Estimates for ideal, clean interfaces

cubic lead (111) on tetragonal V3B2 (100) was studied in ML-predicted r2SCAN+rVV10, where its ideal work of separation equals 2.48 J m-2.
cubic AuZn (100) on cubic gallium nitride (100) was studied in ML-predicted r2SCAN+rVV10 (remark: this method failed a lab check: work of separation), where its ideal work of separation equals 3.28 J m-2.
hexagonal tantalum diboride (10-11) on cubic Nb3Pt (110) was studied in ML-predicted r2SCAN+rVV10, where its ideal work of separation equals 4.31 J m-2.
Within ML-predicted r2SCAN+rVV10, tetragonal calcium hydride bromide (001) on tetragonal calcium molybdate (001) is found to have an ideal work of separation of 0.43 J m-2.
cubic NiMnSb (100) on monoclinic Hf2Te (001) was studied in ML-predicted r2SCAN+rVV10, where its ideal work of separation equals 1.9 J m-2.
orthorhombic FeAl6 (001) on orthorhombic Y3TaO7 (110) was studied in ML-predicted r2SCAN+rVV10 (remark: this method failed a lab check: work of separation), where its ideal work of separation equals 1.73 J m-2.
Pt3Sn (111)/niobium nitride (001) was studied in ML-predicted r2SCAN+rVV10 (remark: this method has passed no lab check, and failed one on pairs that react), where its ideal work of separation equals 2.41 J m-2.
monoclinic Co2Al9 (101) on hexagonal gallium nitride (0001)B was studied in ML-predicted r2SCAN+rVV10 (remark: this method failed a lab check: work of separation), where its ideal work of separation equals 3.05 J m-2.
tetragonal TiAlN2 (001) [rock salt (100)] on orthorhombic Ru4Si3 (001) was studied in ML-predicted r2SCAN+rVV10, where its ideal work of separation equals 2.95 J m-2.
titanium (0001)/lithium phosphate (110) was studied in ML-predicted r2SCAN+rVV10 (remark: this method failed a lab check: a work of adhesion's change between two substrates), where its ideal work of separation equals 0.98 J m-2.
rhombohedral PdCoO2 (0001) on trigonal discandium carbide (10-10) was studied in ML-predicted r2SCAN+rVV10, where its ideal work of separation equals 4.85 J m-2.
Fm-3m SrO(100) on Fddd RuAl2(101) was studied in ML-predicted r2SCAN+rVV10, where its ideal work of separation equals 1.02 J m-2.
Within ML-predicted r2SCAN+rVV10, Fm-3m ScS(100) on P4/nmm NdOBr(001) (remark: this method failed a lab check: work of separation) is found to have an ideal work of separation of 0.38 J m-2.
Within ML-predicted r2SCAN+rVV10, Pnma ScAlO3(001) on Pnma Sr3SiO(100) is found to have an ideal work of separation of 0.97 J m-2.
cubic PtIn2 (111) on tetragonal magnesium fluoride (100) was studied in ML-predicted r2SCAN+rVV10 (remark: this method failed a lab check: work of separation), where its ideal work of separation equals 0.28 J m-2.
rhombohedral Sb2Te2Se (0001) on rhombohedral Y6WO12 (10-11) was studied in ML-predicted r2SCAN+rVV10, where its ideal work of separation equals 0.38 J m-2.
Fm-3m TbTe(100) on R-3m B(11-20) was studied in ML-predicted r2SCAN+rVV10 (remark: this method failed a lab check: work of separation), where its ideal work of separation equals 1.76 J m-2.
tetragonal indium (101) on cubic ThRh3 (110) was studied in ML-predicted r2SCAN+rVV10, where its ideal work of separation equals 3.56 J m-2.
orthorhombic titanium monosilicide (001) on tetragonal bismuth oxyselenide (112) was studied in ML-predicted r2SCAN+rVV10 (remark: this method failed a lab check: work of separation), where its ideal work of separation equals 1.64 J m-2.
Within ML-predicted r2SCAN+rVV10, tetragonal molybdenum monoboride (001) on orthorhombic Na2PtO2 (010) (remark: this method failed a lab check: work of separation) is found to have an ideal work of separation of 1.53 J m-2.
tetragonal Mo5Ge3 (110) on hexagonal tungsten carbide (10-10) was studied in ML-predicted r2SCAN+rVV10, where its ideal work of separation equals 4.24 J m-2.
hexagonal SrAg5 (0001) on trigonal platinum diselenide (0001) was studied in ML-predicted r2SCAN+rVV10, where its ideal work of separation equals 1.09 J m-2.
Within ML-predicted r2SCAN+rVV10, P63/mcm Mn5Ge3(10-10) on Pm-3n W(110) is found to have an ideal work of separation of 4.39 J m-2.
CuZn(110) on HfSi(210) (FeB structure) was studied in ML-predicted r2SCAN+rVV10 (remark: this method has passed no lab check, and failed one on pairs that react), where its ideal work of separation equals 2.65 J m-2.